# Predictions of a model fitted to DFT for materials that may not exist

ML-r2SCAN run on Co in Rh at 800 K finished: free energy of segregation to grain boundaries = -0.18 eV
ML-r2SCAN run on Pd in Rh at 600 K finished: free energy of segregation to grain boundaries = -0.24 eV
ML-r2SCAN run on S solute in Ta at 400 K finished: free energy of segregation to grain boundaries = -2.29 eV
ML-r2SCAN run on Br solute in Ti at 900 K finished: free energy of segregation to grain boundaries = -0.53 eV
ML-r2SCAN run on Rh solute in Cu at 850 K finished: free energy of segregation to grain boundaries = -0.13 eV
ML-r2SCAN run on Re solute in Ti at 600 K finished: free energy of segregation to grain boundaries = -0.44 eV
ML-r2SCAN run on Na solute in Pd at 450 K finished: free energy of segregation to grain boundaries = -0.28 eV
ML-r2SCAN run on Zr solute in Ni at 750 K finished: free energy of segregation to grain boundaries = -1.12 eV